Machine-learning estimates, not calculations

Compound  Functional  Remark  W_sep [J/m²]
film of orthorhombic ZrPtGe (100) on β-Co (100)  ML-r2SCAN+rVV10  -  3.73
Pm-3m ScPt3(110) on Fd-3m MgAl2O4(110)  ML-r2SCAN+rVV10  this method failed a lab check: work of separation  1.8
film of cubic SrPd2 (111) on hexagonal Mg (0001)  ML-r2SCAN+rVV10  -  1.67
film of orthorhombic Ru2Si (001) on rhombohedral RbHoSe2 (10-11)  ML-r2SCAN+rVV10  this method failed a lab check: work of separation  1.09
P63/mmc AuSn(10-10) on P6/mmm ZrB2(10-11)  ML-r2SCAN+rVV10  -  1.91
Pm-3m MgPd(100) on Pm-3m ScRh3(111)  ML-r2SCAN+rVV10  -  3.18
film of hexagonal close-packed Os (0001) on hexagonal C (0001)  ML-r2SCAN+rVV10  -  0.65
film of tetragonal Ta2Si (211) on cubic CaTe (100)  ML-r2SCAN+rVV10  this method failed a lab check: work of separation  1.12